- C$_{16}$H$_{20}$NiO$_{10}$ (#2), neutral vacant Ni site, under nickel-rich conditions: ML-DFT-r2SCAN formation energy 3.49 eV
- Mg2NiPt (I4/mmm), neutral Mg vacancy, Mg-rich: ML-DFT-r2SCAN formation energy 1.96 eV
- Hf$_2$Ta$_5$Al$_6$B$_2$W$_4$ (#35), neutral vacant Ta site, under tantalum-rich conditions: ML-DFT-r2SCAN formation energy 3.36 eV
- Li2BeGeS4 (I-42m), neutral S vacancy, S-rich: ML-DFT-r2SCAN formation energy 2.26 eV
- CoO$_7$Si$_8$ (#2), neutral vacant Co site, under cobalt-rich conditions: ML-DFT-r2SCAN formation energy 3.02 eV
- Ca$_2$BiAlO$_6$ (#225), neutral vacant O site, under oxygen-rich conditions: ML-r²SCAN+rVV10 formation energy 1.80 eV
- Li$_2$MgHfO$_4$ (#119), neutral vacant O site, under oxygen-rich conditions: ML-DFT-r2SCAN formation energy 7.13 eV
- Ba3MgNb2O9 (P-3m1), neutral O vacancy, O-rich: ML-DFT-r2SCAN formation energy 6.39 eV
- CsScSi$_2$O$_6$ (#11), neutral vacant O site, under oxygen-rich conditions: ML-DFT-HSE06 formation energy 5.58 eV
- SrGa$_2$O$_4$ (#76), neutral vacant O site, under oxygen-rich conditions: ML-DFT-r2SCAN formation energy 4.10 eV
- Ba3Ca3Th3CrN10 (R-3m), neutral N vacancy, N-rich: ML-DFT-r2SCAN formation energy 1.05 eV
- YSc$_7$ (#71), neutral vacant Sc site, under scandium-rich conditions: ML-DFT-r2SCAN formation energy 1.69 eV
- V2Ru3Mg (P4/mmm), neutral Ru vacancy, Ru-rich: ML-DFT-r2SCAN formation energy 2.15 eV
- Gd$_2$Ti$_2$O$_7$ (#227), neutral vacant O site, under oxygen-rich conditions: ML-DFT-r2SCAN formation energy 5.55 eV
- Mo$_2$WC (#194), neutral vacant Mo site, under molybdenum-rich conditions: ML-DFT-r2SCAN formation energy 2.07 eV
- Sc4Nb5C4N5 (P63mc), neutral N vacancy, N-rich: ML-DFT-r2SCAN formation energy 2.79 eV
- TiRh$_2$ (#47), neutral vacant Rh site, under rhodium-rich conditions: ML-DFT-r2SCAN formation energy 2.18 eV
- Ti$_4$V$_4$In$_7$ (#139), neutral vacant vanadium site, under vanadium-rich conditions: ML-DFT-r2SCAN formation energy 1.18 eV
- Zr$_4$GeN$_3$ (#194), neutral vacant N site, under nitrogen-rich conditions: ML-DFT-r2SCAN formation energy 3.38 eV
- Tb(IO$_3$)$_3$ (#52), neutral vacant O site, under oxygen-rich conditions: ML-DFT-HSE06 formation energy 1.64 eV
- Pb3Zr2TiO9 (P3m1), neutral O vacancy, O-rich: ML-DFT-r2SCAN formation energy 5.26 eV
- MnAl4As4S (R3m), neutral Mn vacancy, Mn-rich: ML-r²SCAN+rVV10 formation energy 2.61 eV
- CuCd$_2$GaTe$_4$ (#121), neutral vacant Te site, under tellurium-rich conditions: ML-r²SCAN+rVV10 formation energy 2.55 eV
- VCo4Ge2 (R-3m), neutral Ge vacancy, Ge-rich: ML-DFT-r2SCAN formation energy 2.33 eV